Estimates, from a fitted model

compound | ML-estimated enthalpy of formation [eV per atom]
CeBrO (P4/nmm) -3.29
ordered Cs₀.₅Rb₀.₅Cl -2.27
Sb₃N₅ 0.45
Pr3Zn22 -0.29
KH3SeO5 -1.20
Cs2LiRhF6 -2.66
tantalum dihydride -0.16
InCoS₃ (Pnma) -0.61
CdCu -0.04
CeZr₂O₆ -3.73
LaSO₄ -2.80
RbMn₂Se₄ -0.81
Sm2Eu2Sn2O9 -3.06
KP₃ (I4/mcm) -0.31
EuSc₂BiO₆ -3.19
SrZr 0.07